Calculated results with some random noise added

{"formula": "monoclinic HfO₂", "sg": "No. 14", "case": "S-O pair (S_{O}–Oᵢ)", "xc": "approximate DFT-HSE06", "remark": "S_O–O_i(+2) has rearranged away from the named sites; S_O–O_i(0) has rearranged away from the named sites", "(0/2+) charge transition level above the VBM [eV]": 2.81}